Estimated by a model fitted to DFT

* tetragonal Ni3P(110) on an orthorhombic Cr3C2(101) substrate: estimated r2SCAN+rVV10 work of separation 3.45 J/m^2